Estimated by a model fitted to DFT

gallium arsenide, sodium–selenium defect pair (Naᵢ–Se_As) by ML-estimated HSE06 => binding energy Eb (> 0 is attractive) for neutral defects -0.06 eV
HfSiO4 [I41/amd], Ge on Hf's site next to a vacancy of Si by ML-HSE06 => binding energy Eb (> 0 is attractive) for (Ge_Hf–V_Si)⁰ formed from Ge_Hf⁰ + V_Si⁰ 0.82 eV
m-hafnium oxide, fluorine–tellurium defect pair (Fᵢ–Te_O) by surrogate HSE06 (remark: shallow levels aren't counted) => E(-/3-) - E_VBM 5.61 eV
carbon [Fd-3m], Ptᵢ diffusion, diamond-cubic, charge state +2 by ML-HSE06 => migration barrier 4.19 eV